# Approximate values from a learned model for materials that may not exist (not calculations)

Al5SiP3O17 (C2) by ML-HSE06 -> estimated band gap 6.96 eV
SrZn2Sb2 (Pnma) by ML-HSE06 -> estimated band gap 0.30 eV
Cd4S3O10 (Fd-3m) by ML-HSE06 -> estimated band gap 4.40 eV
chalcopyrite GaInSb2 by ML-DD-r2SCANH with spin-orbit coupling -> estimated band gap 0.39 eV
Sr2CaAg3As2P (P4/n) by ML-HSE06 -> estimated band gap 0.60 eV
Hg5Se2F6 (C2/m) by ML-G0W0 with spin-orbit coupling -> estimated band gap 3.44 eV
Ag2Mg3Br8 (R-3m) by ML-HSE06 -> estimated band gap 3.98 eV
CaZr(AsO4)2 (C2/m) by ML-HSE06 -> estimated band gap 5.26 eV
Eu3Ti2O7 (I4/mmm) by ML-HSE06 -> estimated band gap 0.05 eV
NaLi6IrO6 (C2/m) by ML-DD-RSH-CAM with spin-orbit coupling -> estimated band gap 3.17 eV
CaCo2Sb2O8 (Cmce) by ML-HSE06 -> estimated band gap 2.46 eV
Y2Co2B2CN (P4mm) by ML-HSE06 -> estimated band gap 0.00 eV
HgAl4Sb4S (I-4) by ML-HSE06+D3 -> estimated band gap 1.45 eV
Y3CoSn3 (C2/m) by ML-HSE06 -> estimated band gap 0.00 eV
Mn3BeCd13Se15S2 (P-1) by ML-HSE06 -> estimated band gap 1.68 eV
MgTiO3 (P1) by ML-HSE06+D3 -> estimated band gap 4.92 eV
Li7V5O12 (P1) by ML-HSE06 -> estimated band gap 2.01 eV
Cs3In4Cu3Bi6Te2Se20 (R3m) by ML-HSE06 -> estimated band gap 0.93 eV
Eu2Co3Cu3Pt8O24 (I4mm) by ML-HSE06 -> estimated band gap 0.12 eV
Na2(NH3)8P3H3 (P21/m) by ML-HSE06 -> estimated band gap 3.31 eV
Ba8Hf3P4O24 (Pm-3m) by ML-HSE06 -> estimated band gap 5.12 eV
LiCaInMoO6 (Pna21) by ML-HSEsol -> estimated band gap 4.10 eV
Rb5Mg8IrPdO3 (Pmmm) by ML-HSE06 -> estimated band gap 0.00 eV
Li4Bi2WO10 (Pc) by ML-HSE06 -> estimated band gap 2.54 eV
KSr2Zn2F9 (R3m) by ML-HSE06 -> estimated band gap 7.07 eV
CsAlPdO3 (C2/m) by ML-HSE06 -> estimated band gap 3.24 eV
Bi6O8S (R-3) by ML-evGW0 -> estimated band gap 3.35 eV
K5Yb3Cu2Hg3F24 (P3m1) by ML-HSE06 -> estimated band gap 4.37 eV
RaTa2O6 (Fm-3m) by ML-HSE06 -> estimated band gap 3.45 eV
CaCeO3 (R-3) by ML-DD-r2SCANH with spin-orbit coupling -> estimated band gap 5.24 eV
La3O4F (Cmcm) by ML-HSE06 -> estimated band gap 5.24 eV
La4Ga8As3P9 (P-1) by ML-HSE06 -> estimated band gap 0.76 eV